Surrogate-model predictions

surrogate HSE06 gives interstitially diffusing C [-2] in zinc-blende InP a diffusion barrier of 1.47 eV.

ML-estimated r2SCAN predicts that the +1 state of interstitial Ru in zinc-blende ZnTe has a long-range migration barrier of 0.65 eV.

ML-r2SCAN gives interstitial Ru carrying total charge 0 in ZnS (zinc-blende) a migration enthalpy of 0.93 eV.

estimated HSE06 predicts that interstitially diffusing Pd in charge state 0 in Ga2O3 (β-phase) has a kinetic barrier to long-range diffusion of 0.31 eV.

ML-predicted r2SCAN predicts that interstitial Al diffusion in ZrO2 in P21/c (monoclinic, charge +3) has a migration energy of 2.25 eV.

ML-predicted HSE06 gives mobile interstitial P with charge +1 in zinc-blende ZnSe an activation energy for migration of 0.79 eV.

ML-r2SCAN predicts that Be_Hf with a neighbouring V_Hf in charge state -6 in HfO2 in Pca21 (polar orthorhombic) has a migration barrier of 1.91 eV.

surrogate HSE06 predicts that Mo on Si moving with a neighbouring V_Si [+2] in SiC (3C) has a migration enthalpy of 6.4 eV.

surrogate r2SCAN gives the interstitial Cr atom carrying total charge +2 in GeO2 in P42/mnm (rutile) a hopping barrier for long-range diffusion of 1.14 eV.

ML-HSE06 predicts that Hf in interstitial configuration in charge state +4 in YOF in R-3m (rhombohedral) has a diffusion barrier of 2.16 eV.

ML-HSE06 gives Te migration by the vacancy mechanism in Al2O3 in R-3c (corundum, on O's site, paired with a vacancy of O, charge +2) a migration enthalpy of 3.1 eV.

estimated HSE06 gives the -2 state of Al-site Si with an adjacent Al vacancy in zinc-blende AlAs a hopping barrier for long-range diffusion of 2.44 eV.

ML-estimated r2SCAN gives Sr_Ga bound to a nearest-neighbour Ga vacancy in the -4 charge state in GaP (zinc-blende) a migration barrier of 2.46 eV.